# Estimates from a network trained on simulations for known or invented materials (not first-principles results)

At the ML-r2SCAN+rVV10 with HSE06 band edges level, the cubic La2Zr2O7(110)/AlSe2(0001) [P63/mmc] interface shows a valence offset (film less substrate) of -0.43 eV.
At the ML-r2SCAN+rVV10 with HSE06 band edges level, the rhombohedral RbSmO2(10-14)/tetragonal AgGaS2(110) interface (remark: 4f levels left out) shows a valence offset (film less substrate) of -0.48 eV.